Hf$_{2}$CAs in No. 194 was studied in ML-DFT-r2SCAN, where its solar absorptance at zero transmittance equals 52.7 %.

Within ML-DFT-r2SCAN, YRh$_{2}$Cu$_{2}$ in No. 11 is found to have a solar absorptance at zero transmittance of 39.6 %.

Within ML-DFT-r2SCAN, BaPdSn in No. 12 is found to have a solar absorptance at zero transmittance of 48.2 %.

Within ML-DFT-r2SCAN, Ca$_{5}$Zn$_{4}$Au$_{4}$ in No. 87 is found to have a solar absorptance at zero transmittance of 29.4 %.

CaPd$_{2}$GeSi in No. 107 was studied in ML-DFT-r2SCAN, where its solar absorptance at zero transmittance equals 36.4 %.

Within ML-DFT-r2SCAN, Pd4Be3Si in Im-3m is found to have a solar absorptance at zero transmittance of 31.9 %.

Within ML-DFT-r2SCAN, Ca$_{3}$Pt$_{2}$Ga$_{3}$ in No. 63 is found to have a solar absorptance at zero transmittance of 38.3 %.

GdPt2CuCo2 in P-3m1 was studied in ML-DFT-r2SCAN, where its solar absorptance at zero transmittance equals 38.3 %.

Within ML-DFT-r2SCAN, YbCoMg$_{5}$ in No. 41 is found to have a solar absorptance at zero transmittance of 27.6 %.

Sc$_{8}$In$_{3}$AgPd$_{2}$Au$_{6}$ in No. 127 was studied in ML-DFT-r2SCAN, where its solar absorptance at zero transmittance equals 42.6 %.

Within ML-DFT-r2SCAN, YHfScGa$_{2}$Ir$_{4}$ in No. 123 is found to have a solar absorptance at zero transmittance of 44.6 %.

Th$_{2}$Mn$_{2}$ZnGa$_{3}$Pt$_{12}$ in No. 71 was studied in ML-DFT-r2SCAN, where its solar absorptance at zero transmittance equals 41.6 %.

Within ML-r2SCAN+rVV10, Ti$_{3}$Zn$_{3}$N in No. 227 is found to have a solar absorptance at zero transmittance of 45.7 %.

Ag4Ga in Fdd2 was studied in ML-DFT-r2SCAN, where its solar absorptance at zero transmittance equals 23.4 %.

Within ML-DFT-r2SCAN, MgZrOAu in No. 40 is found to have a solar absorptance at zero transmittance of 44.7 %.

Nb8Pb2C3N3 in P-3m1 was studied in ML-DFT-r2SCAN, where its solar absorptance at zero transmittance equals 36.3 %.